# ML estimates for real and hypothetical materials (not simulated directly)

ML-RPBE predicts that the (11-20) surface of Mo4CoAl2 (R-3m) has a hydrogen adsorption energy calculated with the RPBE functional of -0.7 eV.

ML-DFT (r2SCAN) predicts that the crystalline Ti$_{3}$AlC$_{4}$/amorphous ZrO$_{2}$ interface, interfacial oxygen 7 nm⁻² (remark: a learned potential made the glass; this method failed a lab check) has an effective work function of the metal on the dielectric of 3.9 eV.

ML-DFT (r2SCAN) gives V$_{2}$Ca$_{2}$GeB (P4mm, tetragonal) a ħω_p of 2.4 eV.

ML-HSE06+SOC predicts that Al0.625Ga0.375Sb/Al0.4375Ga0.5625Sb on InAs(001) (remark: this method failed a lab check) has a barrier height for holes going from the first layer to the second layer of -0.1 eV.

ML-DFT (r2SCAN) gives SrNb4O6 (P4/mmm) an E$_{form}$ of -2.6 eV per atom.

ML-r2SCAN+rVV10 with HSE06 band edges gives the Cd(10$\bar{1}$0)–monolayer MoSSe (Se side down) interface (remark: this method failed a lab check) an n-SBH of 0.7 eV.

ML-hybrid DFT (HSE06) predicts that Mn$_{8}$O$_{10}$Cl$_{3}$ (P1, triclinic) has a high-frequency dielectric constant of 4.6.

ML-DFT (r2SCAN) predicts that O in Ta at 500 K has a free energy change per solute atom on segregation from the bulk to grain boundaries of -1.4 eV.

ML-r2SCAN+U predicts that Ca14Ti13O38H3(OH) (Pm) has a shear elastic modulus of 74 GPa.

ML-r2SCAN+rVV10 predicts that the ZrSiTe–monolayer PtS$_{2}$ interface has a work per unit area to rigidly separate the interface of 0.3 J/m^2.

ML-r2SCAN with HSE06's shift predicts that amorphous As$_{26}$Ge$_{25}$P$_{11}$Se$_{38}$ (remark: a learned potential made the glass; this method failed a lab check) has a predicted optical band gap (Tauc) of 1.1 eV.

ML-DFT (r2SCAN) gives the AgLaSrGe(3 3 1) surface (F$\bar{4}$3m, cubic) a work function φ of 2.7 eV.

ML-r2SCAN+rVV10 with HSE06 band edges gives a film of SiGe(110) on CdCl$_{2}$(0001) a barrier height for holes going from the film to the substrate of 3.7 eV.

ML-hybrid DFT (HSE06) predicts that Al on Si's site in Ag2ZnSiTe4 (I-4) (remark: further charges may be stable) has a charge-state transition level (0/−1) referenced to the VBM of 0.0 eV.

ML-DFT (r2SCAN) gives Mo$_{2}$CuMnMgN$_{4}$ (P2$_{1}$/m, monoclinic) a shear elastic modulus of 119 GPa.

ML-r2SCAN+rVV10 predicts that amorphous Zn42Al32Ga26 oxide (remark: a learned potential made the glass) has a density ρ of 4.6 g/cc.

ML-DFT (r2SCAN) gives SnMgGe$_{2}$O$_{6}$ (Pbam, orthorhombic) a static ε$_{r}$ of 13.

ML-DFT (r2SCAN) gives BeGa$_{4}$Fe$_{7}$ (P$\bar{1}$, triclinic) a ħω_p of 4.1 eV.

ML-DFT (PBEsol) gives ordered W$_{0.8}$Mo$_{0.2}$Cr (P4/mmm, tetragonal) a resistivity ρ at 300 K of 11 μΩ·cm.

ML-r2SCAN+rVV10 gives the Al$_{2}$P$_{2}$HF(1 2 0) surface (Pmn2$_{1}$, orthorhombic) an ionisation energy of 5.9 eV.

ML-HSE06+SOC gives the junction between AlAs$_{1-x}$Sb$_{x}$ (x = 0.625) and Al$_{0.4375}$Ga$_{0.5625}$As$_{0.5}$Sb$_{0.5}$, coherently strained to (001)-oriented InP (remark: this method failed a lab check) a barrier height for electrons going from the first layer to the second layer of 0.0 eV.

ML-DFT (r2SCAN) gives Co at infinite dilution in titanium (Ti) (P6$_{3}$/mmc, hexagonal) an enthalpy of solution from the pure element of 0.6 eV.

an ML model of a learned potential predicts that amorphous Si$_{0.8}$La$_{0.2}$O$_{1.453}$N$_{0.298}$ has a density ρ of 3.3 g/cc.

ML-r2SCAN with hybrid band edges gives InAs with an amorphous Mg$_{0.7}$Al$_{0.3}$O$_{1.15}$ overlayer (remark: a learned potential made the glass; this method failed a lab check) an electron tunneling barrier of 3.1 eV.